Estimates, from a fitted model

Columns: ML-estimated bandgap [eV]; ML-estimated bulk modulus [GPa]; ML-estimated dielectric constant
Ba<sub>0.06</sub>Mg<sub>0.94</sub>Cu<sub>2</sub>SiS<sub>4</sub>: 3.3 86 8.1
Ga2Sn0.3Ag2Se6Si0.7: 2.0 40.3 10.4
Rb<sub>4</sub>PbCl<sub>6</sub>: 4.3 14.1 8.4
Rb<sub>0.96</sub>Cs<sub>0.04</sub>VO<sub>3</sub>: 3.0 26.9 10.5
Li2Ga2SnS6 (Cc): 3.2 33.2 8.7
Ga<sub>0.98</sub>In<sub>0.02</sub>CuSe<sub>2</sub>: 1.6 66 10.6
InSe<sub>0.9</sub>S<sub>0.1</sub>: 1.3 33.1 11.0
TeS<sub>3</sub>: 2.0 14.3 11.7